crystal	space group	case	theory	remark	result
SiZr3O8	I-42m	Cl on O's site, in the growth that favours it most	ML-r2SCAN with HSE06 band edges	further charges may be stable	defect formation energy with EF halfway between the VBM and CBM 0.89 eV
Sm2OS2(10-2) surface	P21/c	-	an ML model of the study of adsorption in HSE06+D4 (starting from r2SCAN's structures)	-	HSE06-D4 adsorption energy of OH 0.75 eV